These calculated values have been blurred a little, so none is exact.

For fluorine replacing oxygen adjacent to a vacant oxygen site in argutite (GeO₂), the energy of the lowest-lying structure found with net charge +3 and pair distance 3.82 Å, referenced to the closest pair at the approximate DFT-r2SCAN level of theory is 0.64 eV.
For a substitutional germanium atom adjacent to a substitutional germanium atom in cubic diamond (C), the energy of the lowest-lying structure found with net charge 0 and pair distance 3.56 Å, referenced to the closest pair expected from approximate DFT-r2SCAN is -2.7 eV.
Within the approximate DFT-r2SCAN approximation, the energy of the lowest-lying structure found with net charge -2 and pair distance 4.21 Å, referenced to the closest pair for nitrogen replacing oxygen adjacent to nitrogen replacing oxygen in ZrSiO₄ (I4₁/amd) takes the value about 0.18 eV.
Approximate DFT-r2SCAN puts the energy of the lowest-lying structure found with net charge +2 and pair distance 4.5 Å, referenced to the closest pair for fluorine replacing oxygen adjacent to hafnium replacing yttrium in C-type Y₂O₃ at about -0.2 eV.
The approximate DFT-r2SCAN functional places the energy of the lowest-lying structure found with net charge +2 and pair distance 4.28 Å, referenced to the closest pair for titanium replacing hafnium adjacent to a vacant oxygen site in baddeleyite-type HfO₂ at about 0.3 eV.
Approximate DFT-r2SCAN puts the energy of the lowest-lying structure found with net charge 0 and pair distance 2.95 Å, referenced to the closest pair for a substitutional silicon atom adjacent to a substitutional silicon atom in cubic diamond (C) at -3.18 eV.
Turning to beryllium replacing boron adjacent to beryllium replacing boron in cubic BAs (F4̄3m), the approximate DFT-r2SCAN energy of the lowest-lying structure found with net charge -2 and pair distance 4.78 Å, referenced to the closest pair amounts to about -0.40 eV.
When boron replacing carbon adjacent to germanium replacing silicon in 4H-SiC is treated with approximate DFT-r2SCAN, the energy of the lowest-lying structure found with net charge -1 and pair distance 3.61 Å, referenced to the closest pair is about 0.28 eV.
The approximate DFT-r2SCAN prediction for the energy of the lowest-lying structure found with net charge 0 and pair distance 3.23 Å, referenced to the closest pair of C on Ga's site next to C on N's site in wurtzite GaN (P63mc) is 1.47 eV.
The short answer is that the approximate DFT-r2SCAN energy of the lowest-lying structure found with net charge -1 and pair distance 4.37 Å, referenced to the closest pair for magnesium replacing aluminum adjacent to scandium replacing aluminum in wurtzite AlN is -0.13 eV.
As for C on N's site next to O on N's site in BN (F-43m), the energy of the lowest-lying structure found with net charge 0 and pair distance 3.61 Å, referenced to the closest pair with approximate DFT-r2SCAN comes out at 0.21 eV.
At the approximate DFT-r2SCAN level, the energy of the lowest-lying structure found with net charge +2 and pair distance 5.45 Å, referenced to the closest pair for sulfur replacing phosphorus adjacent to tellurium replacing phosphorus in zincblende GaP is about -0.07 eV.
For C on N's site next to Mg on Al's site in wurtzite AlN (P63mc), the approximate DFT-r2SCAN energy of the lowest-lying structure found with net charge -2 and pair distance 3.08 Å, referenced to the closest pair is about -0.46 eV.
The approximate DFT-r2SCAN data give the energy of the lowest-lying structure found with net charge +4 and pair distance 4.81 Å, referenced to the closest pair for a vacancy of O next to a vacancy of O in monoclinic ZrO2 (P21/c) as about -0.2 eV.
Entry for Al on Ti's site next to F on O's site in anatase TiO2 (I41/amd): approximate DFT-r2SCAN energy of the lowest-lying structure found with net charge 0 and pair distance 4.27 Å, referenced to the closest pair = about 0.32 eV.
Q: What is the approximate DFT-r2SCAN energy of the lowest-lying structure found with net charge +3 and pair distance 4.67 Å, referenced to the closest pair for F on O's site next to a vacancy of O in cubic Y2O3 (Ia-3)? A: 0.25 eV.
The approximate DFT-r2SCAN result for the energy of the lowest-lying structure found with net charge 0 and pair distance 5.68 Å, referenced to the closest pair of Si on Ge's site next to Si on Ge's site in diamond-cubic Ge (Fd-3m) is -0.03 eV.
